Compound	Symmetry	Theory	Result
AgF3	Im-3	ML-HSE06	ε_inf 6.11
Mg3CaLiN3	R3m	ML-HSE06	ε_inf 4.95
BiBrF2	Pca21	ML-HSE06, on the structure from r2SCAN+D4	ε∞ (HSE06) 4.11
In2MnMgO6	C2/c	ML-r2SCAN+U and HSE06	ε_inf 4.62
Pb2BiNaO2F8	C2	ML-r2SCANh	ε_inf 2.98
BiTlTe2P2S8	R-3m	ML-HSE06	ε_inf 7.60
CsBa6Ca3B3Mo3O23	R3m	ML-r2SCAN	r2SCAN electronic dielectric constant 3.60
GePN3	I212121	ML-HSE06	ε_inf 4.22
Sr6SbAs3	P21/m	ML-r2SCAN and r2SCAN+rVV10	ε_inf 7.47
Cr2SnS4	Pmmn	ML-r2SCAN and HSE06	ε_inf 9.4
Ca4SrNa18BaH4Cl26	I4mm	ML-r2SCAN	r2SCAN electronic dielectric constant 2.50
CoMg2SbO6	P21/c	ML-HSE06	ε_inf 4.41
Bi3O2S2I	I4mm	ML-HSE06	ε_inf 9.1
Sr6Zr4CuO15	P1	ML-r2SCAN	ε_inf 4.21
Sr3U4Au6S8O48	P1	ML-r2SCAN	ε_inf 3.23
As2S3	P-1	ML-r2SCAN	r2SCAN electronic dielectric constant 5.92